Estimated by a model fitted to DFT

| crystal | space group | case | theory | result |
|---|---|---|---|---|
| α-Al2O3 | R-3c | Li-on-Al substitution with a single F interstitial as its nearest neighbour | estimated HSE06 | complex binding energy, Li_Al(-2) + F_i(0) → Li_Al–F_i(-2) 0.76 eV |
| diamond cubic Si | Fd-3m | Mn_i-Na_i complex | surrogate HSE06 | binding energy evaluated at mid-gap -0.05 eV |
| monoclinic HfO2 | - | P on Hf's site next to a vacancy of O | surrogate HSE06 | complex binding energy for total charge -4 1.53 eV |
| α-quartz SiO2 | - | interstitial Cu atom as a nearest neighbour of an empty O lattice site | ML-predicted HSE06 | neutral binding energy 1.78 eV |